Surrogate-model predictions

Formula & System & Method & Result \\
\hline
wurtzite AlN & nearest-neighbor pair of an Y_Al substitution and a Sn_Al substitution & estimated HSE06 & binding energy (positive if they attract) (Fermi level at the conduction band's bottom) 0.29 eV \\
wurtzite ZnO & tin at a zinc site paired with a Ta_Zn substitution & ML-predicted HSE06 & equilibrium binding energy at mid-gap -2.02 eV \\